{"compound": "Cs₄Au₆S₅", "space_group": "P31m", "method": "ML-HSEsol", "static k value": 6.6}
{"compound": "Zr3Ni4Bi2Sb2", "space_group": "I-42m", "method": "ML-DFT-r2SCAN", "static k value": 23.0}
{"compound": "Cs₂AuNbS₄", "space_group": "P1̄", "method": "ML-r2SCAN and r2SCAN+rVV10", "static k value": 7.0}
{"compound": "Zn3Cr2O8", "space_group": "C2221", "method": "ML-r2SCAN+U and HSE06", "static k value": 14.3}
{"compound": "ordered K₀.₅Rb₁.₅AcLaO₄", "space_group": "P1̄", "method": "ML-DFT-HSE06", "static k value": 20.9}
{"compound": "Fr₂LiY(BCl₄)₆", "space_group": "Fm3̄", "method": "ML-DFT-r2SCAN", "static k value": 4.97}
{"compound": "BiCoH6", "space_group": "P-1", "method": "ML-r2SCAN+U and HSE06", "static k value": 14.8}
{"compound": "AgMg2AlTe4", "space_group": "I-42m", "method": "ML-r2SCAN and r2SCAN+rVV10", "static k value": 8.2}
{"compound": "TlBiPa₂O₈", "space_group": "P4₂", "method": "ML-r2SCAN and HSE06", "static k value": 44.3}
{"compound": "hafnium carbodiimide", "space_group": "P4₂/mnm", "method": "ML-DFT-r2SCAN", "static k value": 12.3}
{"compound": "Nd₃AlO₆", "space_group": "P1̄", "method": "ML-DFT-r2SCAN", "static k value": 14.9}
{"compound": "NaPb₂LaS₄", "space_group": "P1̄", "method": "ML-r2SCAN and r2SCAN+rVV10", "static k value": 45.0}
{"compound": "La₂NiO₅", "space_group": "C2/m", "method": "ML-r2SCAN+U and HSE06", "static k value": 17.1}
{"compound": "sodium bromate", "space_group": "R3m", "method": "ML-DFT-r2SCAN", "static k value": 5.77}
{"compound": "Ba₂Ag₂NpS₅", "space_group": "C2/m", "method": "ML-r2SCAN+rVV10", "static k value": 14.9}
{"compound": "Dy(SeO₃)Cl", "space_group": "Pnma", "method": "ML-DFT-r2SCAN", "static k value": 8.2}
{"compound": "TaNbIn₂GePbO₁₂", "space_group": "Cm", "method": "ML-DFT-r2SCAN", "static k value": 33.9}
{"compound": "Sr₃Ga₄O₉", "space_group": "P1̄", "method": "ML-PBE0", "static k value": 9.4}
{"compound": "Sr₃IrO₆", "space_group": "P4/mmm", "method": "ML-r2SCAN+U and HSE06", "static k value": 17.5}
{"compound": "AgInI₂", "space_group": "C2/m", "method": "ML-r2SCAN+rVV10 and HSE06", "static k value": 22.1}
{"compound": "potassium hexatitanate", "space_group": "C2/m", "method": "ML-r2SCANh", "static k value": 31.0}
{"compound": "HfP₂O₆", "space_group": "P2₁", "method": "ML-DFT-r2SCAN", "static k value": 7.2}
{"compound": "palladium selenite", "space_group": "C2/m", "method": "ML-DFT-r2SCAN", "static k value": 7.2}
{"compound": "NiTa₄O₁₂", "space_group": "P1̄", "method": "ML-DFT-r2SCAN", "static k value": 47.2}